ML estimates for materials that may not exist (not calculations):

Calculations on HfZrFe2Cu2Al2 in P-4m2 with ML-DFT-r2SCAN yield an E_form of -0.24 eV/atom.